Estimates, from a fitted model

Columns: ML-estimated bandgap [eV]; ML-estimated volume per atom [Å³]; ML-estimated melting point [K]
Bi4Cd4Co3Se3Te10 0.53 28 973
MoSe0.31S1.69 (P63/mmc, no. 194) 1.82 18.1 1522
TlMn0.9Cu0.1Br3 (Pnma, no. 62) 2.67 30 710
SrSi0.2Ge0.8O3 (C2/c) 5.07 14.9 1713
Fe0.37Ni0.63O 2.82 9.6 1837
Sn2GeS4 1.93 25 854
CsGa5Zn4S12 3.40 22 1367
Sn0.6Co0.4O2 1.66 10.9 1584
Si0.026Ge0.966Sn0.006Al0.002 0.72 23 955
Li0.3K0.7AsSe2 1.77 28 695
Ba3Ho0.08Tm1.92O5Cl2 5.18 19.9 1914
cobalt manganite (CoMn2O4) 1.81 10.6 1809
Be3RhO4 2.33 8.3 2007
Tb3NdS6 2.29 23 1916
Si0.92As0.08 1.04 20 1429
Zr1.86CuS0.8Se3.2 0.84 22 1509